Machine-learning estimates, not calculations

P63/mmc Ti(0001) on P2/c InNbO4(110) by estimated r2SCAN+rVV10 (remark: this method failed a lab check: work of separation) → interfacial work of separation 3.94 J/m²
P2/c InNbO4(110) on I4/mcm Ba3SiO5(112) by estimated r2SCAN+rVV10 → interfacial work of separation 1.23 J/m²
Pm-3m PrCd(111) on P63mc GaN(10-10) by estimated r2SCAN+rVV10 (remark: this method failed a lab check: work of separation) → interfacial work of separation 2.32 J/m²
TiSi(210)/Ac(111) junction by estimated r2SCAN+rVV10 → interfacial work of separation 2.1 J/m²